Calculated results with some random noise added

{"formula": "SiC", "case": "Ar interstitial [0], 4H", "xc": "approximate r2SCAN", "remark": "At the highest saddle the closed shell isn't the lowest electronic state", "long-range migration barrier (within the (0 0 1) plane) [eV]": 2.51}
{"formula": "wurtzite AlN", "case": "first-neighbour pair formed by S at a site normally held by N and Ge on the Al sublattice", "xc": "approximate HSE06", "binding energy of the +2 complex [eV]": -0.69}
{"formula": "monoclinic HfO2", "sg": "P21/c", "case": "S on O's site next to Zr on Hf's site", "xc": "approximate HSE06", "(+4/+2) level measured from the valence band maximum [eV]": 1.41}
{"formula": "monoclinic ZrO2", "case": "F_O-Y_Zr complex", "xc": "approximate HSE06", "binding energy (attraction positive) for F_O(+1) + Y_Zr(0) → F_O–Y_Zr(+1) [eV]": 0.83}